| formula | space group | case | theory | remark | result |
|---|---|---|---|---|---|
| Al₅Co₅Ga | Cmcm, #63 | (0 1 0) facet | ML-DFT-r2SCAN | - | work function Φ 4.71 eV |
| amorphous As22W14Sb14Te50 | - | - | ML-r²SCAN+rVV10 | a learned potential made the glass | Young's modulus (Y) 26.3 GPa |